{"compound": "amorphous TaGeZrGaOx (Ta:Ge:Zr:Ga = 75:10:8:7)", "method": "ML-r2SCAN+rVV10", "remark": "a learned potential made the glass", "density ρ [g/cc]": 6.91}
{"compound": "CsKBi2Mo2W2O16", "space_group": "P2/c", "system": "(10-1) slab, from the bulk band edges", "method": "ML-HSE06 hybrid DFT", "IP [eV]": 7.31}
{"compound": "Ba2Ni4Ge9O24", "space_group": "P4", "method": "ML-G0W0 with spin-orbit coupling", "estimated electronic band gap [eV]": 4.27}
{"compound": "Sc4Si3 (scandium silicide)", "space_group": "I-43d", "method": "ML-HSE06 hybrid DFT", "estimated electronic band gap [eV]": 0.00}
{"compound": "monoclinic LaVO4(010) deposited on cubic BaS(100)", "method": "ML-r2SCAN+rVV10 with HSE06 band edges", "valence band offset of LaVO4 with respect to BaS [eV]": -2.73}
{"compound": "Al dissolved in Pt at 600 K", "method": "ML-r2SCAN meta-GGA", "ΔG_seg at grain boundaries [eV]": -0.01}
{"compound": "amorphous Al0.8Er0.2O1.5 on 4H-SiC", "method": "ML-r2SCAN with hybrid band edges", "remark": "a learned potential made the glass; this method failed a lab check; 4f levels left out", "conduction-edge offset (Al0.8Er0.2O1.5 relative to 4H-SiC) [eV]": 0.90}
{"compound": "HgCaLuBiO6", "space_group": "P21", "method": "ML-r2SCANh", "static dielectric constant ε0": 18.1}
{"compound": "Pm-3m NbRh3(110) on Fddd Sc2Se3(001)", "method": "ML-r2SCAN+rVV10", "remark": "this method failed a lab check", "ideal work of separation (W_sep) [J m-2]": 2.33}
{"compound": "CsMgI3 (cesium magnesium iodide)", "space_group": "Pnma", "system": "(011) slab", "method": "ML-r2SCAN meta-GGA", "surface energy [J m-2]": 0.13}
{"compound": "intermetallic BaNiGa", "space_group": "P2_13", "method": "ML-r2SCAN meta-GGA", "G [GPa]": 12.3}
{"compound": "ScV2C3 (scandium vanadium carbide)", "space_group": "Immm", "system": "(103) slab", "method": "ML-r2SCAN meta-GGA", "WF [eV]": 4.05}
{"compound": "intermetallic ScZr2Ag", "space_group": "Cm", "method": "ML-r2SCAN meta-GGA", "unscreened plasma frequency [eV]": 2.78}
{"compound": "YTaO4 (yttrium tantalum oxide)", "space_group": "P2_1/c", "method": "ML-r2SCAN meta-GGA", "effective mass of holes [mₑ]": 2.92}
{"compound": "InAsSe", "space_group": "Pnma", "system": "(211) slab, from the bulk band edges", "method": "ML-r2SCAN meta-GGA", "IP [eV]": 5.43}
{"compound": "intermetallic Fe2Pd8Zn", "space_group": "C2/m", "system": "(11-1) slab", "method": "ML-r2SCAN meta-GGA", "WF [eV]": 4.54}